Properties predicted by machine learning for materials that may not exist (not calculations)

With ML-r2SCAN+rVV10, we obtain for the (010) surface of AlTlIn2SbP3 (space group Pmn21) an ionization energy of 4.7 eV. With ML-r²SCAN, we obtain for the (110) surface of TaFeSb (space group F-43m) an ionization energy of 4.2 eV.